orthorhombic Mg$_4$NiO$_5$ (space group No. 43) by ML-r2SCAN+U → shear modulus 119 GPa
orthorhombic Sr$_2$Y$_3$Mn$_2$CuO$_{10}$ (space group No. 44) by ML-r2SCAN+U → shear modulus 63 GPa
orthorhombic CuNiMnS$_4$ (space group No. 74) by ML-GGA-PBEsol → shear modulus 44.8 GPa
trigonal In$_4$Co$_5$Cu$_{15}$Pd$_{24}$ (space group No. 157) by ML-r²SCAN → shear modulus 54 GPa
trigonal La$_2$Pd$_4$InSi$_3$ (space group No. 164) by ML-r²SCAN → shear modulus 39.5 GPa
TlCu2GeTe4 (space group I-42m) by ML-r2SCAN+rVV10 → shear modulus 14.3 GPa
trigonal HfZn$_2$Nb$_4$Mo (space group No. 143) by ML-GGA-PBEsol → shear modulus 49 GPa
tetragonal Mn$_4$YS$_4$ (space group No. 121) by ML-r²SCAN → shear modulus 21.6 GPa
monoclinic K$_2$Bi$_4$Se$_7$ (space group No. 11) by ML-r²SCAN → shear modulus 14.3 GPa
triclinic C$_{10}$H$_8$N$_2$Se (space group No. 2) by ML-r2SCAN+rVV10 → shear modulus 5.0 GPa
C6H6Y2O2 (space group P21/c) by ML-r2SCAN+rVV10 → shear modulus 24.0 GPa
monoclinic Er$_2$RhCu (space group No. 11) by ML-r²SCAN → shear modulus 27.2 GPa
orthorhombic Pd$_2$SbAl$_2$Ge (space group No. 29) by ML-r²SCAN → shear modulus 36.3 GPa
tetragonal thorium diselenide (space group No. 129) by ML-r2SCAN+rVV10 → shear modulus 38.6 GPa
tetragonal Y$_8$Co$_5$Ni$_3$C$_5$ (space group No. 123) by ML-r2SCAN+rVV10 → shear modulus 59 GPa
NaSi2Sb4Rh7Au (space group Pmn21) by ML-r²SCAN → shear modulus 55 GPa
rhombohedral Pt$_{12}$InSb$_3$ (space group No. 160) by ML-r²SCAN → shear modulus 45.5 GPa
Li4SrTa5O15 (space group C2/m) by ML-r²SCAN → shear modulus 108 GPa
monoclinic C$_{14}$H$_8$MnRe$_4$O$_4$ (space group No. 14) by ML-r2SCAN+rVV10 → shear modulus 17.2 GPa
tetragonal Cr$_3$NiRh$_4$ (space group No. 139) by ML-r²SCAN → shear modulus 115 GPa
monoclinic Cs$_2$Fe$_2$Te$_3$ (space group No. 14) by ML-r2SCAN+U → shear modulus 8.1 GPa
orthorhombic Sr$_2$Pt$_5$N$_8$ (space group No. 31) by ML-r²SCAN → shear modulus 53 GPa
Au₃Hf₄SnZn (space group #10) by ML-r²SCAN → shear modulus 48.3 GPa
tetragonal Ti$_5$Ni$_7$BiOs$_5$ (space group No. 123) by ML-r²SCAN → shear modulus 92 GPa